These calculated values have been blurred a little, so none is exact

formula  space group  case  theory  result
InGaZnO4  P2/m  Mg on Zn's site next to Sn on Ga's site, an ordered alloy  approximate HSE06  binding energy Eb (neutral pair from neutral constituents, positive if bound) 0.45 eV
4H-SiC  P63mc  Ga on Si's site  approximate HSE06  acceptor ionization energy (0/-) 0.08 eV